crystal; symmetry; case; method; remark; result
C49-TiSi2 on InAlP2(001); -; -; ML-r2SCAN; -; interfacial energy 0.50 J/m2
Bi2SeTe2; Pnma; (100) surface; ML-r²SCAN+rVV10; -; IP 5.18 eV
BaₓPb₁₋ₓTiO₃ (x = 0.5)–SrSnO₃ heterointerface, coherently strained to (001)-oriented BaTiO₃; -; -; an ML model of a dielectric-dependent hybrid with spin–orbit coupling; this method failed a lab check; conduction band discontinuity ΔEc (positive if higher in the second layer) 0.32 eV
amorphous GeO₂-TiO₂-Sc₂O₃ (25.8 mol% TiO₂ and 3.1 mol% Sc₂O₃, balance GeO₂); -; -; an ML model of a learned potential; -; ρ 3.47 g/cm³
Sb₂VO₈P₂; #14; (1 0 0) facet, from the bulk band edges; ML-r²SCAN+U; -; IP 4.81 eV
Zn₃Cu₂Ca₂; #12; -; ML-r2SCAN; -; estimated band gap 0.00 eV
Ni₂ScYO₅; #14; -; ML-r²SCAN+U; without LO-TO splitting; ω_max(Γ) 654 cm-1
α-Ga₂O₃(112̄0) covered by Mo₂S₃; -; -; ML-r2SCAN; -; interfacial energy 0.99 J/m2
rock-salt InTe(100)/rhombohedral SbI₃(0001) contact; -; -; ML-r²SCAN+rVV10 with HSE06 band edges; this method failed a lab check; ΦBn 0.29 eV
ZnSiAg₂Se₂O₂; #121; (0 0 1) facet; ML-r²SCAN+rVV10; -; IP 5.07 eV
Co₅₅Fe₂₈B₁₇ glass; -; -; ML-r2SCAN; a learned potential made the glass; formation energy 0.03 eV atom⁻¹
Zr₄Si₇; #12; neutral Si monovacancy (V_Si), Si-rich; ML-r2SCAN; -; formation energy 0.60 eV
W; Im-3m; dilute As solute; ML-r2SCAN; -; dissolution energy from the elemental solute 1.93 eV
Al₂₀Zr₂Pr; #227; -; ML-r2SCAN; -; formation enthalpy -0.25 eV atom⁻¹
Bi6Pb6CO23; P21; -; ML-r2SCAN; -; shear modulus G 38.7 GPa
Ni(111) on WSi2(001) (molybdenum disilicide structure); -; -; ML-r²SCAN+rVV10; this method failed a lab check; separation work 4.48 J/m2
amorphous Fe56B31Co13; -; -; ML-r2SCAN; a learned potential made the glass; ρ 7.30 g/cm³
Mo₂ZrO₈; #15; -; ML-r2SCAN; -; average linear thermal expansion coefficient at 300 K 5.6 10⁻⁶/K
orthorhombic MoP₂(010)/orthorhombic Sb₂Se₃(100) contact; -; -; ML-r²SCAN+rVV10 with HSE06 band edges; this method failed a lab check; ΦBn 0.37 eV
AgNb0.5Sb0.5O3/LaGaO3 on SrTiO3(001); -; -; an ML model of a dielectric-dependent hybrid with spin–orbit coupling; this method failed a lab check; conduction band discontinuity ΔEc (positive if higher in the second layer) 1.96 eV
AuCo₂V₂; #127; -; ML-r2SCAN; -; formation enthalpy -0.03 eV atom⁻¹
I dissolved in Al at 750 K; -; -; ML-r2SCAN; -; Gibbs free energy of grain boundary segregation -1.77 eV
CrSrTeO₆; #163; neutral Te monovacancy (V_Te), Te-rich; ML-r2SCAN; -; formation energy 6.23 eV
β-Al1.25Ga0.75O3/β-Al1.25In0.5Ga0.25O3 on β-Al0.5In0.25Ga1.25O3(010); -; -; an ML model of a dielectric-dependent hybrid with spin–orbit coupling; this method failed a lab check; valence band discontinuity ΔEv (positive if higher in the first layer) 0.09 eV
ReMoNbCsTe₃; #11; -; ML-r2SCAN; -; electron-phonon resistivity at 300 K 201 μΩ-cm
PbB₂Se₄; #97; (3 3 2) facet; ML-r2SCAN; -; IP 5.63 eV
LaCsO₂; #166; (0001) facet; ML-r2SCAN; -; γ_surf 0.37 J/m2
Rb₂Se; #43; -; ML-r²SCAN+rVV10; -; effective mass of electrons 0.31 m0
In0.1875Al0.8125As/AlAs0.25P0.3125Sb0.4375 on InP(110); -; -; ML-HSE06 with spin–orbit coupling; this method failed a lab check; valence band discontinuity ΔEv (positive if higher in the first layer) -0.25 eV
Cu₂SiO₄; #148; Mn substituting for Si (Mn_Si); an ML model of the study of a defect (r²SCAN, against HSE06's band edges, with one trapped carrier's self-interaction removed); further charges may be stable; defect formation energy E_f (EF at midgap, most favorable chemical potentials) 1.39 eV
Al0.52Si0.48OxNy glass (N/(N+O) = 0.17); -; -; ML-r2SCAN; a learned potential made the glass; formation energy -2.64 eV atom⁻¹
TiVMo2O6; R3; (0001) surface; ML-r2SCAN; -; IP 3.67 eV